Estimated by a model fitted to DFT

{"compound": "Pm-3m TlCl(100) on Fm-3m PbS(100)", "method": "ML-predicted r2SCAN+rVV10", "work per unit area to separate the interface into two free surfaces [J/m²]": 0.3}
{"compound": "LaSe(100)/HfTe3(001) interface", "method": "ML-predicted r2SCAN+rVV10", "work per unit area to separate the interface into two free surfaces [J/m²]": 1.5}
{"compound": "Pm-3m LaPb3(111) on Fm-3m PaN(100)", "method": "ML-predicted r2SCAN+rVV10", "work per unit area to separate the interface into two free surfaces [J/m²]": 1.6}
{"compound": "Ag(111)/Ta5Si3(101) interface", "method": "ML-predicted r2SCAN+rVV10", "work per unit area to separate the interface into two free surfaces [J/m²]": 2.6}
{"compound": "Cd(0001)/K2SnCl6(111) interface", "method": "ML-predicted r2SCAN+rVV10", "remark": "this method failed a lab check: work of separation", "work per unit area to separate the interface into two free surfaces [J/m²]": 0.3}
{"compound": "YSi(111)/AgGaSe2(110) interface", "method": "ML-predicted r2SCAN+rVV10", "remark": "this method failed a lab check: work of separation", "work per unit area to separate the interface into two free surfaces [J/m²]": 1.4}
{"compound": "GaF3(10-14)/CsBr(110) interface", "method": "ML-predicted r2SCAN+rVV10", "work per unit area to separate the interface into two free surfaces [J/m²]": 0.4}
{"compound": "Pt3Si(110)/RuTe2(100) interface", "method": "ML-predicted r2SCAN+rVV10", "remark": "this method failed a lab check: work of separation", "work per unit area to separate the interface into two free surfaces [J/m²]": 1.6}
{"compound": "NaAlF4(010)/Sb2TeSe2(0001) interface", "method": "ML-predicted r2SCAN+rVV10", "work per unit area to separate the interface into two free surfaces [J/m²]": 0.2}
{"compound": "Y5Ge3(0001)/Sr(0001) interface", "method": "ML-predicted r2SCAN+rVV10", "work per unit area to separate the interface into two free surfaces [J/m²]": 1.4}
{"compound": "GaN(11−20) with a Pt3Sn(111) overlayer", "method": "ML-predicted r2SCAN+rVV10", "remark": "this method failed its lab check", "reversible work per unit area to separate the interface into two free surfaces [J/m²]": 2.1}
{"compound": "BaNbO3(100)/TiO2(100) (P4_2/mnm) interface", "method": "ML-predicted r2SCAN+rVV10", "remark": "this method failed a lab check: work of separation", "work per unit area to separate the interface into two free surfaces [J/m²]": 1.6}
{"compound": "MgF2(101) with a La(111) overlayer", "method": "ML-predicted r2SCAN+rVV10", "remark": "this method failed a lab check: a work of adhesion's change between two substrates", "reversible work per unit area to separate the interface into two free surfaces [J/m²]": 0.7}
{"compound": "Mg(0001) on MgO(110) (rock salt structure)", "method": "ML-predicted r2SCAN+rVV10", "remark": "this method failed a lab check: a work of adhesion's change between two substrates", "reversible work per unit area to separate the interface into two free surfaces [J/m²]": 1.5}
{"compound": "YSF(10-10)/Sr2NBr(10-14) interface", "method": "ML-predicted r2SCAN+rVV10", "work per unit area to separate the interface into two free surfaces [J/m²]": 0.5}
{"compound": "Mg-terminated KMgF3(001) with an Au(001) overlayer", "method": "ML-predicted r2SCAN+rVV10", "remark": "this method failed a lab check: a work of adhesion's change between two substrates", "reversible work per unit area to separate the interface into two free surfaces [J/m²]": 0.5}
{"compound": "cubic ZnS(110)/BaMg2As2(0001) interface", "method": "ML-predicted r2SCAN+rVV10", "work per unit area to separate the interface into two free surfaces [J/m²]": 0.8}
{"compound": "Fm-3m Co(100) on Pm-3n V3Si(110)", "method": "ML-predicted r2SCAN+rVV10", "work per unit area to separate the interface into two free surfaces [J/m²]": 4.8}
{"compound": "hexagonal GaN(11-20)/La2Si2O7(011) interface", "method": "ML-predicted r2SCAN+rVV10", "work per unit area to separate the interface into two free surfaces [J/m²]": 1.2}
{"compound": "AlN(10-10)/Tl2PtCl6(100) interface", "method": "ML-predicted r2SCAN+rVV10", "work per unit area to separate the interface into two free surfaces [J/m²]": 0.5}
{"compound": "Ta2B(101)/WS2(0001) interface", "method": "ML-predicted r2SCAN+rVV10", "remark": "this method failed a lab check: work of separation", "work per unit area to separate the interface into two free surfaces [J/m²]": 1.5}
{"compound": "NbGe2(0001)/Ge2Sb2Te5(0001) interface", "method": "ML-predicted r2SCAN+rVV10", "remark": "this method failed a lab check: work of separation", "work per unit area to separate the interface into two free surfaces [J/m²]": 1.1}
{"compound": "Bi3Se4(0001)/PbCl2(001) interface", "method": "ML-predicted r2SCAN+rVV10", "remark": "this method failed a lab check: work of separation", "work per unit area to separate the interface into two free surfaces [J/m²]": 0.3}
{"compound": "Fm-3m Au(110) on I41/amd Mo2N(101)", "method": "ML-predicted r2SCAN+rVV10", "work per unit area to separate the interface into two free surfaces [J/m²]": 4.1}